Estimates, from a fitted model

# ML-estimated bandgap [eV]; ML-estimated volume per atom [Å³]; ML-estimated compression modulus [GPa]; ML-estimated temperature of fusion [K]
Li2CdHfTe4, 1.69 30.2 24 1100
KY5GeO9, 4.61 14.42 130 2000
CeCaO3, 3.85 14.64 120 2200
Ca3Hf2O7, 5.79 13.14 140 2600
Li3Fe0.97Co0.03N2, 1.40 9.57 80 1300
RuS0.06O1.94, 0.66 10.38 270 1700
Ba0.1902Zn0.7608Cu0.0141S, 3.06 21.5 60 1500
Li1.4Ag0.6Se, 2.25 19.00 40 1100